Task: estimate the ML-r²SCAN+rVV10 with HSE06 band edges result for orthorhombic antiperovskite Ba3GeO(010)/monoclinic Y2Si2O7(010).
Answer: valence offset (film less substrate) 4.65 eV

Q: What does ML-r2SCAN give for the Rb3GaO4 (110) surface (No. 14)?
A: The ionization energy is 2.98 eV.